- cubic PtDy4Te4 (P-43m): ML-r2SCAN (remark: 4f levels left out) estimated electronic band gap 0.0 eV
- orthorhombic ZnSrO2 (Pna21): ML-r²SCAN+U hole effective mass m_h* 4 mₑ
- MgF2(100) on HfTe2(0001): ML-r²SCAN+rVV10 (remark: this method failed a lab check) work of separation 0.2 J/m2
- tetragonal CeNi2Ge2 (I4/mmm), (1 0 3) slab: ML-r2SCAN work function Φ 4.0 eV
- CaTa2O6 (Pbcn): ML-r2SCAN electronic contribution to the dielectric constant 4.1
- monoclinic In2Ti2O7 (C2/m), Mg-for-In substitution: ML-DD-RSH-CAM (remark: further charges may be stable) transition level ε(0/-1) measured from the VBM 2.0 eV
- tetragonal Cs2EuBr4 (I4/mmm): ML-r²SCAN+rVV10 heat of formation -2.2 eV atom⁻¹
- monoclinic Ba3BiO4 (C2/m), (0 0 1) slab: ML-r²SCAN+rVV10 γ_surf 0.5 J/m2
- TiAl(001) on SrBi2Ta2O9(100): ML-r²SCAN+rVV10 (remark: this method failed a lab check) work of separation 5.0 J/m2
- orthorhombic TiB5 (Cmmm), (1 1 1) slab: an ML model of the study of adsorption in HSE06 (starting from r²SCAN's structures) E_ads(O) from HSE06 -1.1 eV
- monoclinic Sr2Zn2Ge (C2/m): ML-r2SCAN bulk elastic modulus 38 GPa
- Nb (Im-3m), dilute Hf solute: ML-r2SCAN enthalpy of solution from the pure element 0.3 eV
- trigonal Ca7Mn7V3Sb7O53 (P-3), (10-11) slab, from the bulk band edges: ML-r²SCAN+U ionization potential 7.1 eV
- orthorhombic Cd3TeSe2 (Imm2), (0 1 0) slab: ML-r²SCAN+rVV10 ionization potential 5.8 eV
- triclinic C19H16O3 (P-1): ML-r2SCAN hole effective mass m_h* 10 mₑ
- amorphous Hf84Ta10Zr6 oxide: ML-r²SCAN+rVV10 (remark: a learned potential made the glass) mass density 9.2 g/cm³
- KTaO3/KTaxSb1−xO3 (x = 0.75) heterojunction (substrate: Ba0.5Pb0.5TiO3(001)): an ML model of a dielectric-dependent hybrid with spin–orbit coupling (remark: this method failed a lab check) valence band offset of the first layer with respect to the second layer 0.2 eV
- Al(110) on a CaHBr(001) substrate: ML-r²SCAN+rVV10 with HSE06 band edges (remark: this method failed a lab check) n-type Schottky barrier 1.3 eV
- amorphous Te68Zn19Ge13 oxide: ML-r²SCAN+rVV10 (remark: a learned potential made the glass) mass density 5.4 g/cm³
- monoclinic Zr2SnO5 (P21/m): ML-r²SCAN+rVV10 heat of formation -3.1 eV atom⁻¹
- triclinic TeAsP (P-1): ML-HSE06 estimated electronic band gap 0.3 eV
- SrY5Pd2Pt7 (Cm): ML-r2SCAN plasma frequency 3.1 eV
- melt-quenched amorphous 35.3Ta2O5-52.9ZrO2-8.1Bi2O3-3.7Ga2O3 (mol%): ML-r²SCAN with HSE06's shift (remark: a learned potential made the glass; this method failed a lab check) estimated optical band gap E_g from the Tauc plot 4.5 eV
- tetragonal CaCd15Be16Te32 (I-4): ML-HSEsol heat of formation -0.5 eV atom⁻¹
- Ia-3 Sc2O3(100) on I41/amd YPO4(110): ML-r²SCAN+rVV10 with HSE06 band edges valence band offset of the film with respect to the substrate 1.1 eV
- YHfNi2Al4 (Amm2): ML-r2SCAN plasma frequency 3.3 eV
- monoclinic Ga3Sn2Ge2Ru3 (P2/m), neutral Ge-site vacancy, Ge-rich chemical potentials: ML-r2SCAN defect formation enthalpy ΔH_f 1.3 eV
- amorphous Ge26Ga6Te68: an ML model of a learned potential mass density 5.3 g/cm³
- orthorhombic HfTi4As6 (Cmcm), neutral As-site vacancy, As-rich chemical potentials: ML-r2SCAN defect formation enthalpy ΔH_f 2.3 eV
- orthorhombic LiBaNpSe3 (Cmcm), Np on the Li site, under the most favorable growth conditions for the defect: ML-r²SCAN+rVV10 with HSE06 band edges (remark: further charges may be stable) ΔH_f (E_F = E_VBM + E_g/2) 0.4 eV
- monolayer SnS2 on TiN(100): ML-r²SCAN+rVV10 work of adhesion W_adh for rigid separation 1.2 J/m2
- monoclinic BiCoO(SO4) (Pm): ML-r²SCAN+U shear modulus μ 29 GPa